Machine-learning estimates, not calculations

Compound	Symmetry	Case	Functional	Pair binding energy (positive means attraction) for (C_{O}–Sn_{Hf}) (q = +2) from C_{O} (q = +2) + Sn_{Hf} (q = 0) [eV]
polar orthorhombic hafnium oxide	Pca21	Sn–C complex (Sn_{Hf}–C_{O})	estimated HSE	1.23